Machine-learning estimates:

When K3NpTe3AuO3 (No. 63) is calculated with ML-r²SCAN+rVV10 shifted to the HSE06 gap, the refractive index in the long-wavelength limit is 2.94.
When LuAu3O6 (P3121) is calculated with ML-r²SCAN shifted to the HSE06 gap, the refractive index in the long-wavelength limit is 2.43.
We ran ML-r²SCAN+rVV10 shifted to the HSE06 gap on KGd5C2Cl10 (No. 14) and found that its refractive index in the long-wavelength limit is 2.07.
When Rb2SnBr4F2 (No. 12) is calculated with ML-r²SCAN+rVV10 shifted to the HSE06 gap, the refractive index in the long-wavelength limit is 1.74.
When Be8Ge8BiAs3P12 (No. 5) is calculated with ML-r²SCAN shifted to the HSE06 gap, the refractive index in the long-wavelength limit is 3.21.
We ran ML-r²SCAN shifted to the HSE06 gap on Si3P4 (No. 215) and found that its refractive index in the long-wavelength limit is 3.36.
When Ba2AlNbO6 (No. 225) is calculated with ML-r²SCAN shifted to the HSE06 gap, the refractive index in the long-wavelength limit is 2.10.
When NaSiBO4 (No. 82) is calculated with ML-r²SCAN shifted to the HSE06 gap, the refractive index in the long-wavelength limit is 1.547.